Crystal, Symmetry, Method, Remark, ω_max(Γ) [cm-1]
Cr₃RbO₅, #11, ML-r2SCAN, without LO-TO splitting, 698
NbZr₃Hg₃AgO₁₂, #146, ML-r2SCANh, without LO-TO splitting, 811
LiPdCu2, Fm-3m, ML-r2SCAN, without LO-TO splitting, 353
ScLaCaSi₂, #127, ML-r2SCAN, without LO-TO splitting, 329
germanium disulfide, #141, ML-r2SCANh, without LO-TO splitting, 435
Tl₂Hf₂N, #164, ML-r2SCAN, without LO-TO splitting, 479
PdRb₂C₂, #164, ML-r2SCAN, without LO-TO splitting, 1889
Ba2SrY2Cl12, P-3m1, ML-r2SCAN, without LO-TO splitting, 296
Ca2Zr4S5O5, C2/m, ML-r2SCAN, without LO-TO splitting, 680
TiMnKSe₃, #2, ML-r2SCAN, without LO-TO splitting, 282
NbCrRa₂S₆, #12, ML-r2SCAN, without LO-TO splitting, 401
SnCrTaTe₅, #36, ML-r2SCAN+rVV10, without LO-TO splitting, 244
Sr₂CaThPo₄H₈Ru, #5, ML-r2SCAN, without LO-TO splitting, 1945
Mg₃MnO₅, #63, ML-r2SCAN+U, without LO-TO splitting, 715
PtBa₄Se₃, #139, ML-r2SCAN+rVV10, without LO-TO splitting, 139
SiP₄Se₈, #216, ML-r2SCAN+rVV10, without LO-TO splitting, 416